Surrogate-model predictions

formula	method	remark	work of separation [J/m²]
rhodium(111)/platinum silicide (111) (MnP type) stack	ML-estimated r2SCAN+rVV10	this method has passed no lab check, and failed one on pairs that react	3.84
cubic barium fluoride (111) on rhombohedral barium hexafluorotitanate (10-10)	ML-estimated r2SCAN+rVV10	-	0.34
hexagonal nickel antimonide (10-11) on tetragonal BaHfN<sub>2</sub>(001)	ML-estimated r2SCAN+rVV10	this method failed a lab check: work of separation	1.44
orthorhombic CaAg(111) on monoclinic Ni<sub>3</sub>Sn<sub>4</sub>(001)	ML-estimated r2SCAN+rVV10	-	1.79
silica(100) (I-42d) on cubic hafnium oxide (110)	ML-estimated r2SCAN+rVV10	-	3.01
trigonal dititanium oxide (0001) on C40 niobium digermanide (0001)	ML-estimated r2SCAN+rVV10	-	4.75
Fd-3m LaMg2(111) on P63/mmc NiSb(10-10)	ML-estimated r2SCAN+rVV10	-	2.32
cubic LuRh<sub>2</sub>(100) on orthorhombic indium phosphate (011)	ML-estimated r2SCAN+rVV10	this method failed a lab check: work of separation	2.67
strontium(111)/strontium oxide (001) (rock salt type) stack	ML-estimated r2SCAN+rVV10	this method failed a lab check: a work of adhesion's change between two substrates	0.58
trigonal hafnium ditelluride (0001) on hexagonal tantalum diboride (10-12)	ML-estimated r2SCAN+rVV10	-	1.16
I41md NbAs(001) on Im-3m Fe(111)	ML-estimated r2SCAN+rVV10	-	4.88
α-Ti<sub>3</sub>SiC<sub>2</sub>(0001) on rhombohedral Ca<sub>2</sub>Pt<sub>3</sub>O<sub>8</sub>(0001)	ML-estimated r2SCAN+rVV10	this method failed a lab check: work of separation	7.75
hexagonal tungsten carbide (11-20) on cubic tantalum nitride (100)	ML-estimated r2SCAN+rVV10	-	3.73
P63/mmc Mo2GaC(0001) on P-3m1 La2O2Se(0001)	ML-estimated r2SCAN+rVV10	this method failed a lab check: work of separation	1.77
C15 HfMo<sub>2</sub>(100) on cubic TmAu(100)	ML-estimated r2SCAN+rVV10	-	3.61
P63/m LaBr3(10-10) on P-3m1 ZrSe2(0001)	ML-estimated r2SCAN+rVV10	-	0.18
cubic ytterbium(111) on trigonal CaZn<sub>2</sub>As<sub>2</sub>(10-11)	ML-estimated r2SCAN+rVV10	this method failed a lab check: work of separation	1.15
PbFCl-type barium hydride chloride (001) on cubic boron phosphide (110)	ML-estimated r2SCAN+rVV10	-	0.32
hexagonal molybdenum diselenide (0001) on rhombohedral magnesium carbonate (10-14)	ML-estimated r2SCAN+rVV10	-	0.29
P-6m2 WN(0001) on Fm-3m ThN(100)	ML-estimated r2SCAN+rVV10	-	4.83
bcc tantalum(111) on anti-ThCr2Si2-type Gd<sub>2</sub>BiO<sub>2</sub>(101)	ML-estimated r2SCAN+rVV10	-	2.7
trigonal nickel ditelluride (0001) on A15 Nb<sub>3</sub>Te(111)	ML-estimated r2SCAN+rVV10	-	2.53
P-3m1 HfTe2(0001) on C2/m NbAs2(20-1)	ML-estimated r2SCAN+rVV10	-	0.45
cubic BaNbO<sub>3</sub>(110) on tetragonal Cu<sub>2</sub>ZnSiTe<sub>4</sub>(103)	ML-estimated r2SCAN+rVV10	this method failed a lab check: work of separation	0.93